compound & space group & theory & elastic constant (C44) [GPa] \\
\hline
potassium metatitanate (K₂TiO₃) & No. 62 & ML-r2SCAN & 21.8 \\
Ti5MoMn4 & F-43m & ML-r2SCAN & 43.1 \\
TiK₃ & No. 221 & ML-r2SCAN & 3.1 \\
silicon telluride (Si₂Te₃) & No. 166 & ML-r2SCAN+rVV10 & 3.9 \\